Estimated by a model fitted to DFT

2H-WSe2 [P63/mmc], substitutional Mg on the W sublattice paired with a Co atom at an interstitial site by ML-predicted HSE06 -> stabilization energy of the pair in Mg_W(-3) + Co_i(+1) → Mg_W–Co_i(-2) 1.49 eV
3C-SiC [F-43m], Cd atom occupying a C site next to a F_C substitution by estimated HSE06 -> binding energy of the pair in charge state 0 2.45 eV